Machine-learning estimates, not calculations

polar orthorhombic HfO2, Lu_Hf-O_i complex by ML-HSE06 → complex binding energy with E_F at the host's own trapped hole's level 0.53 eV
4H-SiC, complex of interstitial F and a Mn atom at an interstitial site by ML-predicted HSE06 → energy released by the reaction F_i(+1) + Mn_i(+1) → F_i–Mn_i(+2) 1.43 eV